# Neural-network predictions for possibly hypothetical materials (not simulated directly)

The (001) surface plane of barium iron rhodium arsenide (BaFeRhAs2) (I-4m2, No. 119) was studied in ML-r2SCAN, where its work function equals 1.3 eV.